Machine-learning estimates for materials that may not exist.

We ran ML-r2SCAN meta-GGA on CdS₂Zn (Cm, no. 8) (temperature: 300) and found that its direction-averaged phonon thermal conductivity of the isotopically pure crystal at 300 K from the Boltzmann transport equation with r2SCAN is 10.0 W/m·K.
When CaMg(CO3)2 (P212121) (at 300 K) is calculated with ML-r²SCAN+U, the κL (isotopically pure) is 3.07 W/m·K.
We ran ML-r²SCAN+U on Ca2MnBiO6 (P21/m) (at 300 K) and found that its κL (isotopically pure) is 3.6 W/m·K.
We ran ML-r2SCAN meta-GGA on thallium(III) sulfide (Tl₂S₃) (I4₁/amd, no. 141) and found that its direction-averaged phonon thermal conductivity of the isotopically pure crystal at 300 K from the Boltzmann transport equation with r2SCAN is 0.47 W/m·K.
We ran ML-r²SCAN+rVV10 on Al₂Ba₂CsGaTe₆ (P1̄, no. 2) (temperature: 300) and found that its direction-averaged phonon thermal conductivity of the isotopically pure crystal at 300 K from the Boltzmann transport equation with r2SCAN is 0.311 W/m·K.
We ran ML-r2SCAN meta-GGA on BaSrC2S3O3 (P1) (at 300 K) and found that its κL (isotopically pure) is 0.84 W/m·K.
When BaMg2P2 (I4/mmm) is calculated with ML-r²SCAN+rVV10, the direction-averaged phonon thermal conductivity of the isotopically pure crystal at 300 K from the Boltzmann transport equation with r2SCAN is 4.2 W/m·K.
When As2TeS2 (C2/m) is calculated with ML-r²SCAN+rVV10, the direction-averaged phonon thermal conductivity of the isotopically pure crystal at 300 K from the Boltzmann transport equation with r2SCAN is 1.42 W/m·K.
When BaN₃Nb (P1, no. 1) is calculated with ML-r²SCAN+rVV10, the direction-averaged phonon thermal conductivity of the isotopically pure crystal at 300 K from the Boltzmann transport equation with r2SCAN is 4.4 W/m·K.
We ran ML-r2SCAN meta-GGA on Ag₆Al₃AuCd₃S₁₁ (Cm, no. 8) and found that its direction-averaged phonon thermal conductivity of the isotopically pure crystal at 300 K from the Boltzmann transport equation with r2SCAN is 0.39 W/m·K.
We ran ML-r2SCAN meta-GGA on Ba₁₁Cl₆O₂₇Rh₂Ru₂Y₆ (R3m, no. 160) (T = 300 K) and found that its κL (isotopically pure) is 1.18 W/m·K.
We ran ML-r2SCAN meta-GGA on BaMg3TiN4 (Cm) and found that its direction-averaged phonon thermal conductivity of the isotopically pure crystal at 300 K from the Boltzmann transport equation with r2SCAN is 8.7 W/m·K.
When AgCrO4 (P21/c) (at 300 K) is calculated with ML-r2SCAN meta-GGA, the κL (isotopically pure) is 1.92 W/m·K.
We ran ML-r2SCAN meta-GGA on YNbO4 (P-3) (at 300 K) and found that its κL (isotopically pure) is 3.3 W/m·K.
We ran ML-r²SCAN+rVV10 on AlIn₃Se₄ (I4̄2m, no. 121) (T = 300 K) and found that its κL (isotopically pure) is 0.85 W/m·K.
We ran ML-r2SCAN meta-GGA on GeMgSb₂ (I4̄2d, no. 122) (T = 300 K) and found that its κL (isotopically pure) is 8.8 W/m·K.
We ran ML-r²SCAN+rVV10 on WMoSe3S (P-6m2) (at 300 K) and found that its κL (isotopically pure) is 55 W/m·K.
When CF₂Mg₂O₃ (C2/c, no. 15) (T = 300 K) is calculated with ML-r²SCAN+U, the κL (isotopically pure) is 8.7 W/m·K.
When Ba₂Sb₂Zn (Ibam, no. 72) is calculated with ML-r²SCAN+rVV10, the direction-averaged phonon thermal conductivity of the isotopically pure crystal at 300 K from the Boltzmann transport equation with r2SCAN is 1.67 W/m·K.
When Gd₂O₁₁Te₄ (C2/c, no. 15) (T = 300 K) is calculated with ML-r2SCAN meta-GGA, the κL (isotopically pure) is 2.09 W/m·K.
We ran ML-r²SCAN+rVV10 on C7H13NO2S2 (P21) (temperature: 300) and found that its direction-averaged phonon thermal conductivity of the isotopically pure crystal at 300 K from the Boltzmann transport equation with r2SCAN is 1.26 W/m·K.
When AlBaN₅O₃Si₄ (Cmc2₁, no. 36) (T = 300 K) is calculated with ML-r2SCAN meta-GGA, the κL (isotopically pure) is 3.7 W/m·K.
We ran ML-r²SCAN+rVV10 on Ba2In2P3 (C2/m) (at 300 K) and found that its κL (isotopically pure) is 2.42 W/m·K.
We ran ML-r²SCAN+rVV10 on InO2 (Pmn21) (at 300 K) and found that its κL (isotopically pure) is 10.4 W/m·K.